Calculated results with some random noise added

At the approximate HSE06 level, La in place of one Hf atom paired with a F interstitial in monoclinic HfO2 (remark: the host may rearrange around La_Hf–F_i(0)) shows a position of the 0/-2 level above the VBM of 1.86 eV.